Machine-learning estimates, not calculations

| Formula | Theory | Remark | Interfacial work of separation [J m-2] |
|---|---|---|---|
| NiAl(110) on SiO2(100) (rutile structure) | surrogate r2SCAN+rVV10 | this method failed a lab check: a work of adhesion's change between two substrates | 0.28 |
| tantalum(V) nitride (001)/tetragonal barium titanate (100) stack | surrogate r2SCAN+rVV10 | - | 1.92 |
| Co2FeAl(100)/barium tungstate (001) stack | surrogate r2SCAN+rVV10 | this method failed a lab check: work of separation | 1.1 |
| ZrRh3(100)/Zr2Ni(211) stack | surrogate r2SCAN+rVV10 | - | 5.08 |
| platinum silicide (101)/β-Co(111) stack | surrogate r2SCAN+rVV10 | - | 3.65 |
| hafnium dihydride (101)/tin diselenide (0001) stack | surrogate r2SCAN+rVV10 | this method failed a lab check: work of separation | 1.88 |
| SrCuAs(10-10)/cubic strontium zirconate (100) stack | surrogate r2SCAN+rVV10 | - | 1.05 |
| thorium(110)/nickel germanide (001) stack | surrogate r2SCAN+rVV10 | - | 3.04 |
| zinc telluride (100)/Sr3As4(110) stack | surrogate r2SCAN+rVV10 | - | 0.7 |
| tungsten carbide (10-10)/PtAl(110) stack | surrogate r2SCAN+rVV10 | - | 3.15 |
| bismuth ruthenate (110)/gold(110) stack | surrogate r2SCAN+rVV10 | - | 1.48 |
| molybdenum disilicide (110)/RbSmO2(10-14) stack | surrogate r2SCAN+rVV10 | this method failed a lab check: work of separation | 0.96 |
| P63/mmc Nb4AlC3(0001) on Im-3m Li(100) | surrogate r2SCAN+rVV10 | - | 1.97 |
| MnIr(110)/Cu2SiSe3(010) stack | surrogate r2SCAN+rVV10 | this method failed a lab check: work of separation | 2.33 |
| triiron aluminide (110)/terbium nitride (100) stack | surrogate r2SCAN+rVV10 | this method failed a lab check: work of separation | 2.57 |
| MgAg(110)/Hf3AlN(001) stack | surrogate r2SCAN+rVV10 | - | 2.26 |
| P4/mmm PdHg(101) on Pm-3m PrB6(111) | surrogate r2SCAN+rVV10 | - | 1.82 |
| Pm-3m TiIr3(100) on P63/mmc GaSe(0001) | surrogate r2SCAN+rVV10 | this method failed a lab check: work of separation | 1.31 |
| niobium(111)/Pt2Si3(10-10) stack | surrogate r2SCAN+rVV10 | - | 4.41 |
| chromium(100)/barium stannate (100) stack | surrogate r2SCAN+rVV10 | this method failed a lab check: work of separation | 2.86 |
| zinc tin arsenide (110)/KPrS2(10-14) stack | surrogate r2SCAN+rVV10 | - | 0.51 |
| Pm-3m NbRh3(111) on Pm-3m KMgF3(110) | surrogate r2SCAN+rVV10 | this method failed a lab check: work of separation | 0.74 |
| I4/m Ti5Te4(110) on R-3m LiPb(01-12) | surrogate r2SCAN+rVV10 | - | 0.58 |
| CuAu(101) on TaN-ended Ta2N(11−21) (ε-Fe2N structure) | surrogate r2SCAN+rVV10 | this method has passed no lab check, and failed one on pairs that react | 3.14 |